# Output of a DFT surrogate for real and hypothetical materials (not calculations)

| formula | symmetry | theory | remark | ω_max(Γ) [cm-1] |
|---|---|---|---|---|
| CsRbSeO₃ | No. 164 | ML-DFT-r2SCAN | without LO-TO splitting | 809 |
| Li3Ta3OS2F12 | P4/n | ML-r2SCANh | without LO-TO splitting | 892 |